About these data: all values are estimated by a machine-learned model of the named method and are neither calculated nor measured. Some random noise has been added.

[ML-DFT-HSE06] The pairing energy (neutral defects, positive means attraction) for the vacancy-La pair (VGa–LaGa) in beta-gallium sesquioxide (C2/m) is 2.14 eV.
In the ML-DFT-HSE06 description of Pt on Ti's site next to Sn on Ti's site in anatase TiO2 (I41/amd), the binding energy Eb (positive = bound) for neutral pair from neutral constituents is about 0.58 eV.
In the case of a vacancy of Ga next to Cr on Ga's site in zinc-blende GaP (F-43m), the binding energy of the complex (positive means attraction) for neutral defects from ML-DFT-HSE06 is about 1.0 eV.
Checked the ML-DFT-HSE06 E_b (neutral defects, positive = bound) for the Na(i)-B(Y) associate in cubic yttria (#206) and got 2.6 eV.
ML-DFT-HSE06 predicts the complex binding energy (positive if bound) for neutral defects for a Na_Si-As_C pair in 4H-SiC to be 3.0 eV.
When an indium–calcium defect pair (In_Ge–Ca_Ge) in α-quartz germanium dioxide is treated with ML-DFT-HSE06, the binding energy of the complex (neutral defects, positive if bound) is 2.2 eV.
The pairing energy (neutral defects, energy released on pairing) for a complex of a S atom occupying a N lattice site and a Ta atom occupying an Al lattice site in wurtzite AlN (P6_3mc), according to ML-DFT-HSE06, is -0.3 eV.
